Properties predicted by machine learning for materials that may not exist (not first-principles results):

1. CuCdF5 in P-1, triclinic: ML-r²SCAN shifted to the HSE06 gap ideal solar conversion efficiency of a 0.5 micron thick PV cell without phonon-assisted absorption 4 %
2. RbCuPo in Pmma, orthorhombic: ML-r²SCAN shifted to the HSE06 gap + SOC ideal solar conversion efficiency of a 0.5 micron thick PV cell without phonon-assisted absorption 29 %
3. Cs3Rb3SrCl4F4 in Pnnm, orthorhombic: ML-r²SCAN+rVV10 shifted to the HSE06 gap ideal solar conversion efficiency of a 0.5 micron thick PV cell without phonon-assisted absorption 0 %
4. VSe2O6 in P4cc, tetragonal: ML-r²SCAN+U shifted to the HSE06 gap ideal solar conversion efficiency of a 0.5 micron thick PV cell without phonon-assisted absorption 0 %